# Surrogate-model predictions for known or invented materials

ML-HSE06 with spin–orbit coupling run on In0.875Ga0.125As/In0.4375Ga0.5625As on Al0.1875Ga0.8125Sb(001) (remark: this method failed a lab check) finished: VBM of In0.875Ga0.125As relative to In0.4375Ga0.5625As = -0.15 eV